# Learned estimates of DFT results for known or invented materials (not first-principles results)

ML-DFT (r2SCAN) gives one strontium and one magnesium atom with their lattice sites swapped in Na₇Sr₈Mg₉ (space group R3̄m, rhombohedral) (charge: 0) a total energy change on exchanging the positions of two nearby atoms of 0.39 eV.

ML-DFT (r2SCAN) gives Li and Ta on each other's sites in LiTa3O8 (space group P21/c) (charge: 0) a total energy change on exchanging the positions of two nearby atoms of 1.81 eV.

ML-DFT (r2SCAN) gives one aluminum and one cerium atom with their lattice sites swapped in AlCe₃N₂ (space group P6₃/mmc, hexagonal) (charge: 0) a total energy change on exchanging the positions of two nearby atoms of 2.82 eV.

ML-DFT (r2SCAN) gives one tin and one molybdenum atom with their lattice sites swapped in MoSn₅ (space group P6₃22, hexagonal) (charge: 0) a total energy change on exchanging the positions of two nearby atoms of 2.52 eV.

ML-r²SCAN+rVV10 gives one gallium and one indium atom with their lattice sites swapped in InGa₃As₄ (space group P4̄3m, cubic) (charge: 0) a total energy change on exchanging the positions of two nearby atoms of -0.15 eV.

ML-DFT (r2SCAN) predicts that Bi and Er on each other's sites in Er2BiO2 (space group I4/mmm) (charge: 0) has a total energy change on exchanging the positions of two nearby atoms of 8.16 eV.

ML-DFT (r2SCAN) predicts that one aluminum and one copper atom with their lattice sites swapped in Cu₁₅AgAl₄ (space group P4/mmm, tetragonal) (charge: 0) has a total energy change on exchanging the positions of two nearby atoms of -0.01 eV.

ML-DFT (r2SCAN) gives one bismuth and one magnesium atom with their lattice sites swapped in BiMg₂NbO₆ (space group Cmcm, orthorhombic) (charge: 0) a total energy change on exchanging the positions of two nearby atoms of 1.75 eV.

ML-DFT (r2SCAN) gives one iron and one silicon atom with their lattice sites swapped in triiron silicide (Fe₃Si) (space group Fm3̄m, cubic) (charge: 0) a total energy change on exchanging the positions of two nearby atoms of 0.40 eV.

ML-DFT (r2SCAN) predicts that one gallium and one chromium atom with their lattice sites swapped in Cr₂Co₃Ga (space group Cmmm, orthorhombic) (charge: 0) has a total energy change on exchanging the positions of two nearby atoms of 0.23 eV.

ML-DFT (r2SCAN) predicts that Mo and O on each other's sites in Ba3Mo2O8 (space group P3) (charge: 0) has a total energy change on exchanging the positions of two nearby atoms of 8.93 eV.

ML-r²SCAN+rVV10 gives Pt and P on each other's sites in Pt3P4 (space group R-3m) (charge: 0) a total energy change on exchanging the positions of two nearby atoms of 2.55 eV.

ML-r²SCAN+rVV10 predicts that one tellurium and one potassium atom with their lattice sites swapped in K₂BiScTe₄ (space group P2/m, monoclinic) (charge: 0) has a total energy change on exchanging the positions of two nearby atoms of 3.19 eV.

ML-r²SCAN+U gives Mn and Co on each other's sites in CoMn2O4 (space group I41/amd) (charge: 0) a total energy change on exchanging the positions of two nearby atoms of 0.72 eV.

ML-DFT (r2SCAN) gives one yttrium and one calcium atom with their lattice sites swapped in Ca₂Y₃In₉Ga₅Rh₄ (space group I4̄m2, tetragonal) (charge: 0) a total energy change on exchanging the positions of two nearby atoms of 0.09 eV.

ML-r²SCAN+rVV10 predicts that one yttrium and one germanium atom with their lattice sites swapped in Y₂Al₆GeRh₂S₁₆ (space group P2₁/c, monoclinic) (charge: 0) has a total energy change on exchanging the positions of two nearby atoms of 1.64 eV.

ML-r²SCAN+U gives one bismuth and one chromium atom with their lattice sites swapped in BiCrF₆ (space group R3̄, rhombohedral) (charge: 0) a total energy change on exchanging the positions of two nearby atoms of 2.13 eV.

ML-DFT (r2SCAN) predicts that Ag and Th on each other's sites in ThAg3 (space group Pm-3m) (charge: 0) has a total energy change on exchanging the positions of two nearby atoms of 1.44 eV.

ML-DFT (r2SCAN) predicts that one calcium and one barium atom with their lattice sites swapped in CaBa₇O₈ (space group P3m1, trigonal) (charge: 0) has a total energy change on exchanging the positions of two nearby atoms of -0.28 eV.

ML-DFT (r2SCAN) predicts that one niobium and one tantalum atom with their lattice sites swapped in Ta₂NbSi₆ (space group C222, orthorhombic) (charge: 0) has a total energy change on exchanging the positions of two nearby atoms of 0.08 eV.

ML-DFT (r2SCAN) predicts that one ruthenium and one thorium atom with their lattice sites swapped in Th₂Ru₆C₅ (space group P4/mbm, tetragonal) (charge: 0) has a total energy change on exchanging the positions of two nearby atoms of 5.08 eV.

ML-DFT (r2SCAN) predicts that one iron and one zirconium atom with their lattice sites swapped in ZrFe₃Si (space group Pm3̄m, cubic) (charge: 0) has a total energy change on exchanging the positions of two nearby atoms of 2.29 eV.

ML-DFT (r2SCAN) gives Al and La on each other's sites in La2Rh2Al (space group C2/c) (charge: 0) a total energy change on exchanging the positions of two nearby atoms of 1.92 eV.

ML-r²SCAN+rVV10 predicts that one calcium and one indium atom with their lattice sites swapped in Ca₄In₂Te₅ (space group P3̄m1, trigonal) (charge: 0) has a total energy change on exchanging the positions of two nearby atoms of 0.42 eV.

ML-DFT (r2SCAN) gives Co and Ti on each other's sites in Ti2NbCo9 (space group R-3m) (charge: 0) a total energy change on exchanging the positions of two nearby atoms of 0.34 eV.

ML-DFT (r2SCAN) gives one chromium and one calcium atom with their lattice sites swapped in Li₂Ca₆Cr₃O₁₆ (space group I4₁/acd, tetragonal) (charge: 0) a total energy change on exchanging the positions of two nearby atoms of 4.12 eV.

ML-DFT (r2SCAN) predicts that one nickel and one selenium atom with their lattice sites swapped in NbNi₃Se₅ (space group P3m1, trigonal) (charge: 0) has a total energy change on exchanging the positions of two nearby atoms of 3.05 eV.

ML-r²SCAN+U gives As and V on each other's sites in AsV3O8 (space group Cm) (charge: 0) a total energy change on exchanging the positions of two nearby atoms of 0.88 eV.

ML-DFT (r2SCAN) gives one palladium and one antimony atom with their lattice sites swapped in Pd₃Sb (space group Pmmn, orthorhombic) (charge: 0) a total energy change on exchanging the positions of two nearby atoms of 1.96 eV.

ML-DFT (r2SCAN) predicts that Ba and La on each other's sites in LaIrBa (space group P-62m) (charge: 0) has a total energy change on exchanging the positions of two nearby atoms of 0.27 eV.

ML-DFT (r2SCAN) gives one aluminum and one calcium atom with their lattice sites swapped in Ca₃Al₅ (space group Cmcm, orthorhombic) (charge: 0) a total energy change on exchanging the positions of two nearby atoms of 2.17 eV.

ML-DFT (r2SCAN) gives one oxygen and one gallium atom with their lattice sites swapped in GaHfO₂(BO₃) (space group Cc, monoclinic) (charge: 0) a total energy change on exchanging the positions of two nearby atoms of 9.26 eV.